ML-r2SCAN+rVV10 predicts that the (010) surface plane of orthorhombic RbCdScTe₃ in Cmcm has an ionization potential (IP) of 2.9 eV.
ML-DFT-r2SCAN predicts that amorphous Ti63N37 (remark: a learned potential made the glass; the modulus is about 15% above a fully relaxed glass's) has an E of 208 GPa.
ML-r2SCAN with hybrid band edges gives amorphous Nb1Se1.82N0.45 on 4H-SiC (remark: a learned potential made the glass; this method failed a lab check) an electron tunneling barrier of 0.2 eV.
ML-DFT-r2SCAN predicts that TiRuSi in Pnma (remark: without LO-TO splitting) has a highest-frequency Γ mode without LO–TO splitting of 438 cm⁻¹.